Q: What does ML-DFT-r2SCAN give for LaRhAu2 (space group Cmcm) (remark: without LO-TO splitting)?
A: The highest Γ-point phonon frequency is 173 cm⁻¹.

Task: estimate the ML-r2SCAN+U result for Ba2Zn2Ga2Cr7Ti2O22 (space group Amm2) (remark: without LO-TO splitting).
Answer: highest Γ-point phonon frequency 784 cm⁻¹

Q: What does ML-DFT-r2SCAN give for SrCaF4 (space group Cmc21) (remark: without LO-TO splitting)?
A: The highest Γ-point phonon frequency is 449 cm⁻¹.

Task: estimate the ML-DFT-r2SCAN result for As2O5Te (space group C2/c) (remark: without LO-TO splitting).
Answer: highest Γ-point phonon frequency 855 cm⁻¹

Task: estimate the ML-DFT-r2SCAN result for K3Pr3Er3AgS11 (space group P1) (remark: without LO-TO splitting).
Answer: highest Γ-point phonon frequency 300 cm⁻¹

Task: estimate the ML-DFT-r2SCAN result for NbC (space group P6_3/mmc) (remark: without LO-TO splitting).
Answer: highest Γ-point phonon frequency 678 cm⁻¹

Task: estimate the ML-r2SCAN+rVV10 result for Zr3AsTe3 (space group P21/m) (remark: without LO-TO splitting).
Answer: highest Γ-point phonon frequency 249 cm⁻¹

Q: What does ML-r2SCAN+U give for Cr2O3(VO4)2 (space group Cm) (remark: without LO-TO splitting)?
A: The highest Γ-point phonon frequency is 1135 cm⁻¹.

Task: estimate the ML-r2SCAN+U result for HfGeVO6 (space group R3) (remark: without LO-TO splitting).
Answer: highest Γ-point phonon frequency 801 cm⁻¹

Q: What does ML-r2SCAN+rVV10 give for Ca4Sb2S (space group Fd-3m) (remark: without LO-TO splitting)?
A: The highest Γ-point phonon frequency is 292 cm⁻¹.

Q: What does ML-DFT-r2SCAN give for LiSrVO4 (space group P2_12_12_1) (remark: without LO-TO splitting)?
A: The highest Γ-point phonon frequency is 912 cm⁻¹.

Q: What does ML-r2SCAN+rVV10 give for Si2Sn2TePbSe7 (space group C2/c) (remark: without LO-TO splitting)?
A: The highest Γ-point phonon frequency is 473 cm⁻¹.

Q: What does ML-r2SCAN+rVV10 give for RbBaVSe4 (space group Pnma) (remark: without LO-TO splitting)?
A: The highest Γ-point phonon frequency is 396 cm⁻¹.

Task: estimate the ML-r2SCANh result for InAl2Sb3 (space group Cc) (remark: without LO-TO splitting).
Answer: highest Γ-point phonon frequency 322 cm⁻¹

Q: What does ML-DFT-r2SCAN give for TiPtZn (space group P6_3/mmc) (remark: without LO-TO splitting)?
A: The highest Γ-point phonon frequency is 258 cm⁻¹.

Task: estimate the ML-r2SCAN+U result for CdMnSnO4 (space group Cc) (remark: without LO-TO splitting).
Answer: highest Γ-point phonon frequency 632 cm⁻¹

Q: What does ML-DFT-r2SCAN give for ErAs2Si2 (space group I4/mmm) (remark: without LO-TO splitting)?
A: The highest Γ-point phonon frequency is 431 cm⁻¹.

Task: estimate the ML-r2SCAN+rVV10 result for C34H32N2O4 (space group P-1) (remark: without LO-TO splitting).
Answer: highest Γ-point phonon frequency 3224 cm⁻¹

Q: What does ML-DFT-r2SCAN give for Sr2H3I (space group P-3m1) (remark: without LO-TO splitting)?
A: The highest Γ-point phonon frequency is 963 cm⁻¹.

Q: What does ML-DFT-r2SCAN give for GaNO3 (space group R-3c) (remark: without LO-TO splitting)?
A: The highest Γ-point phonon frequency is 1255 cm⁻¹.

Task: estimate the ML-DFT-r2SCAN result for Rb2SrCr2O8 (space group Pmc21) (remark: without LO-TO splitting).
Answer: highest Γ-point phonon frequency 979 cm⁻¹

Task: estimate the ML-DFT-r2SCAN result for MgAuSe2 (space group C2/m) (remark: without LO-TO splitting).
Answer: highest Γ-point phonon frequency 266 cm⁻¹

Q: What does ML-r2SCAN+U give for Si18AgGe27C16 (space group Cm) (remark: without LO-TO splitting)?
A: The highest Γ-point phonon frequency is 840 cm⁻¹.

Q: What does ML-r2SCAN+rVV10 give for Li6O2IF (space group P4/mmm) (remark: without LO-TO splitting)?
A: The highest Γ-point phonon frequency is 597 cm⁻¹.